ML estimates for real and hypothetical materials (not calculations)

Calculations on the point defect Va_N× in ZnIn2GeN4 in Pmn21 (under nitrogen-rich conditions) with ML-r2SCAN yield a defect formation energy of 1.40 eV. Calculations on a neutral N vacancy in NaSr5Ge5N2 in Pmmn (N-rich) with ML-r2SCAN yield a defect formation energy of 1.59 eV. With ML-r2SCAN, we obtain for the point defect Va_Sc× in ScPd5Sb2 in Immm (under scandium-rich conditions) a defect formation energy of 3.00 eV. With ML-r2SCAN, we obtain for the point defect Va_B× in VCr2B2 in Cmcm (under boron-rich conditions) a defect formation energy of 2.62 eV. With ML-r2SCAN, we obtain for the point defect Va_O× in La4NiLu3O12 in P21/c (under oxygen-rich conditions) a defect formation energy of 2.68 eV. With ML-r2SCAN, we obtain for the point defect Va_O× in La2YIrO6 in P21/c (under oxygen-rich conditions) a defect formation energy of 4.55 eV. Calculations on the point defect Va_S× in Li4Sn3S8 in P4132 (under sulfur-rich conditions) with ML-r2SCAN yield a defect formation energy of 1.84 eV. With ML-r2SCAN, we obtain for the point defect Va_Nd× in CaNd2Os3Zn9 in Cmmm (under neodymium-rich conditions) a defect formation energy of 3.38 eV.